A fitted model's guesses (not first-principles results):

Calculations on Ti on Ge's site in TiGeO4 (space group Cmmm) with ML-DD-RSH-CAM (remark: further charges may be stable) yield a transition level above valence band (+1/0) of 0.67 eV.
With ML-r²SCAN+rVV10, we obtain for amorphous Ag50Ga30Te20 (remark: a learned potential made the glass) a Young's modulus of 47.2 GPa.
Calculations on amorphous Ta22.4La8.7O68.9 with ML-r²SCAN+rVV10 (remark: a learned potential made the glass) yield a formation energy of -3.26 eV/atom.
Calculations on CoNiAs4 (cobalt nickel arsenide) (space group P21/c, no. 14) with ML-r2SCAN yield a resistivity at 300 K of 43.1 μΩ cm.
Calculations on a neutral N vacancy in Hf8O4N (space group R-3m, no. 166) (N-rich limit) with ML-r2SCAN yield a formation energy of 3.31 eV.
Calculations on Hf28Zn7Bi7B6C22 (space group P21/m) with ML-r2SCAN yield a bulk modulus of 117 GPa.
With ML-r²SCAN+rVV10, we obtain for amorphous GeTeS (atomic ratio Ge:Te:S = 26:19:55) (remark: a learned potential made the glass) a formation energy of -0.19 eV/atom.
Calculations on Sr4ZnCdBr2Cl2O4 (space group P-1, no. 2) with ML-r2SCAN yield a mean electron effective mass of 0.45 electron masses.
Calculations on TlAgPdSe2 (thallium silver palladium selenide) (space group Cmc21, no. 36) with ML-r²SCAN+rVV10 yield a bulk modulus of 49.8 GPa.
Calculations on the junction between K0.5Na0.5SbO3 and KTa0.5Nb0.5O3, (001) orientation, at the in-plane lattice constant of Ba0.5Sr0.5HfO3 with an ML model of a dielectric-dependent hybrid + spin-orbit coupling (remark: this method failed a lab check) yield a hole barrier from the first layer into the second of -0.29 eV.
Calculations on the (3 2 1) facet of Mg-Zn-In-Ag compound Mg2Zn24InAg12 (space group I4/mmm, no. 139) with ML-r2SCAN yield a surface energy of 0.89 J/m².
Calculations on the Ga-Ni-Sn compound Ga2Ni2Sn (space group R-3m, no. 166) with ML-r2SCAN yield a shear modulus of 51 GPa.
With ML-r2SCAN, we obtain for the (110) surface of Ti8Al2Ga7 (space group F-43m) a work function of 4.35 eV.
Calculations on amorphous Si15.4Al12.7Sc8.3La3.2O47.1N13.3 with ML-r2SCAN (remark: a learned potential made the glass) yield an estimated gap with tail states of 3.29 eV.
With ML-r²SCAN+U and HSE06, we obtain for K2Fe(PO4)2 (space group P-3, no. 147) an electronic permittivity of 3.36.
With ML-r²SCAN with HSE06's shift, we obtain for amorphous Al29.9Y6.1Sr4.9O59 (remark: a learned potential made the glass; this method failed a lab check) an estimated Tauc gap of 5.63 eV.
Calculations on a-ZrO2 covered by PtRe with ML-r2SCAN (remark: a learned potential made the glass; this method failed a lab check) yield an effective work function of 4.63 eV.
Calculations on SiGeSeS3 (space group P-1) with ML-r2SCAN (remark: without LO-TO splitting) yield a highest zone-center phonon frequency of 554 cm⁻¹.
Calculations on Na24VSb7O8 (space group P-1, no. 2) with ML-DD-r²SCANH with spin-orbit coupling yield an estimated band gap of 1.42 eV.
Calculations on interstitial N in MgTcCN (space group R3m) with ML-r²SCAN with HSE06 band edges (remark: further charges may be stable) yield a transition level above valence band (+1/0) of 0.15 eV.
With ML-r²SCAN+rVV10, we obtain for cubic MgSe2(100) on a trigonal Sc2C(0001) substrate (remark: this method failed a lab check) a work of separation of 3.42 J/m².
Calculations on a-BeCaO2/single-layer MoS2 with ML-r²SCAN with hybrid band edges (remark: a learned potential made the glass; this method failed a lab check) yield an electron barrier of 3.69 eV.
With ML-r²SCAN+rVV10 with HSE06 band edges, we obtain for the interface between Ru(0001) and Mg-terminated KMgF3(001) an electron barrier of 4.68 eV.
With ML-r²SCAN+rVV10, we obtain for amorphous AsSeS (atomic ratio As:Se:S = 27:67:6) (remark: a learned potential made the glass) a density of 4.23 g/cm³.
With ML-r2SCAN, we obtain for YMg6Ga6Sn4Rh2 (space group Pmmm, no. 47) a bulk modulus of 69 GPa.
Calculations on Bi16Te8S7Cl16O (space group Cc) with ML-r²SCAN+rVV10 yield a mean electron effective mass of 0.42 electron masses.
With ML-r²SCAN+rVV10, we obtain for amorphous Ta78Si22 oxide (remark: a learned potential made the glass) a density of 6.33 g/cm³.
With ML-r²SCAN+rVV10, we obtain for amorphous Sn21.1Al9.3In5.4O64.2 (remark: a learned potential made the glass) a density of 5.99 g/cm³.
With ML-r²SCAN+rVV10, we obtain for Rb2AsBr3F2 (space group P-1) a formation energy of -1.82 eV per atom.
With ML-r2SCAN, we obtain for CaAl2HfO6 (calcium aluminum hafnium oxide) (space group Pbca, no. 61) an electronic permittivity by r2SCAN of 3.34.
Calculations on Ba-doped Co at 800 K with ML-r2SCAN yield a free energy of segregation to grain boundaries of -2.19 eV.
Calculations on Im-3m Ta(110) on P-421m BaS3(001) with ML-r²SCAN+rVV10 (remark: this method failed a lab check) yield a work of separation of 4.14 J/m².